# Values estimated by a neural network for real and hypothetical materials (not simulated directly)

rhombohedral B2 O6 Tl1 Y1 [R-3, #148] / ML-DFT (r2SCAN) / effective mass of holes 2.16 m0